compound & space group & system & method & remark & result \\
\hline
stack with a mixed oxide of rubidium (50%) and magnesium (50%) between amorphous SiO2 and amorphous HfO2 at a coverage of 10.9×10¹⁴ cations/cm² & - & - & ML-r2SCAN & a learned potential made the glass; this method failed a lab check; the HfO2 is largely crystalline & Vth shift -1.316 V \\
cubic gallium phosphide & F-43m, #216 & Al_Ga & ML-r²SCAN with HSE06 band edges & further charges may be stable & (−/0) charge transition level above the VBM 2.41 eV \\